amorphous 94GeO2·6SiO2 by ML-r²SCAN+rVV10 (remark: a learned potential made the glass) => modulus of elasticity in tension 44.2 GPa
junction between In0.5Ga0.5P and In0.5Al0.5As0.4375P0.5625 on a (001) GaP substrate by ML-HSE06 with spin–orbit coupling (remark: this method failed a lab check) => barrier height for holes going from the first layer to the second layer -0.06 eV
Y4V2O11 (space group P-1), V vacancy by ML-HSE (remark: further charges may be stable) => (0/-1) charge transition level above the VBM 2.05 eV
K4Pa2Ta2V2W2O23(10-12) surface (space group P3, No. 143) by ML-r²SCAN => IP 6.24 eV
CaRe9Ru50(11-21) surface (space group P-62m, No. 189) by ML-r²SCAN => work function φ 4.56 eV
CsUVO6 (space group P21/c, No. 14) by ML-r²SCAN => predicted energy band gap 2.43 eV
ScVNiCo (space group F-43m, No. 216) by ML-r²SCAN => unscreened plasma frequency 3.34 eV
Ni3CrO4(SO4)2 (space group P-1) by ML-r²SCAN+rVV10 => ΔHf -1.50 eV per atom
ZnIn2SnAs4 (space group I-42m), interstitial Na by an ML model of the study of a defect (r²SCAN+rVV10, against HSE06's band edges) (remark: further charges may be stable) => defect formation energy at mid-gap under the most favorable growth conditions 0.63 eV
Y3ZrZn (space group Cmcm, No. 63) by ML-r²SCAN => unscreened plasma frequency 2.21 eV
P-31m BaSb2O6(11-20) on Fd-3m Si(111) by ML-r²SCAN+rVV10 (remark: this method failed a lab check) => work of separation (WoS) 2.87 J m⁻²
Rb2YO2F (space group Cmcm, No. 63) by ML-HSE => clamped-ion dielectric permittivity ε(∞) 2.65
ditin trioxide (space group R-3, No. 148), O-site N, in the growth that favours it most by ML-r²SCAN+rVV10 with HSE06 band edges (remark: further charges may be stable) => formation energy for EF in the middle of the band gap 1.45 eV
strontium metaplumbate (space group R-3c, No. 167), O-site N, in the growth that favours it most by ML-r²SCAN with HSE06 band edges (remark: further charges may be stable) => formation energy for EF in the middle of the band gap 4.01 eV
BaAl2TeO6 (space group Pc, No. 7) by ML-r²SCAN => compression modulus 75 GPa
Mg2Cu2ThS5 (space group C2/m) by ML-r²SCAN => hole effective mass mp* 1.09 m_e